Machine-learning estimates, not calculations

Within ML-estimated hybrid DFT (HSE06), the Cr–O complex (Cr_i–O_i) in monoclinic HfO2 is found to have a pair binding energy (isolated defects minus complex) for E_F = E_v + E_g/2 of 1.57 eV.